Estimated by a model fitted to DFT

film of cubic PdCu₃ (100) on tetragonal SnO (001) by ML-estimated r²SCAN+rVV10 (remark: this method failed a lab check: work of separation) => W_sep 1.88 J/m2
film of trigonal ZrTe₂ (0001) on β-Ta₂N (0001) by ML-estimated r²SCAN+rVV10 => W_sep 1.78 J/m2
film of PbFCl-type CaHBr (001) on triclinic CaGe₂O₅ (010) by ML-estimated r²SCAN+rVV10 => W_sep 0.39 J/m2
TiN (001)/zircon-type YPO₄ (100) stack by ML-estimated r²SCAN+rVV10 (remark: this method failed a lab check: a work of adhesion's change between two substrates) => W_sep 0.82 J/m2
Al (001)/molybdenum disilicide-type MoSi₂ (101) stack by ML-estimated r²SCAN+rVV10 (remark: this method has passed no lab check, and failed one on pairs that react) => W_sep 2.69 J/m2
CoAl (110)/cubic perovskite-type SrVO₃ (110) stack by ML-estimated r²SCAN+rVV10 (remark: this method has passed no lab check, and failed one on pairs that react) => W_sep 1.4 J/m2
film of rhombohedral NiS (112̄0) on B2 VTc (111) by ML-estimated r²SCAN+rVV10 => W_sep 3.34 J/m2
Mo(110) on Ta3N5(011) (pseudobrookite structure) by ML-estimated r²SCAN+rVV10 (remark: this method failed its lab check) => W_sep 2.46 J/m2
film of hexagonal NbB₂ (101̄1) on hexagonal Co (0001) by ML-estimated r²SCAN+rVV10 => W_sep 4.28 J/m2
P-421m BaSe3(100) on I41/amd TbVO4(100) by ML-estimated r²SCAN+rVV10 => W_sep 0.45 J/m2
Im-3m Ta(110) on C2/m TaAs2(20-1) by ML-estimated r²SCAN+rVV10 => W_sep 4.61 J/m2
I4/mmm TaNi2(001) on I41/amd Mo2N(100) by ML-estimated r²SCAN+rVV10 => W_sep 4.09 J/m2